Output of a DFT surrogate for real and hypothetical materials (not simulated directly):

tetragonal BeAg₂GeS₄ (I4̄)
functional: ML-r2SCAN
electronic contribution to the polarizability: 24.0 Å³ per formula unit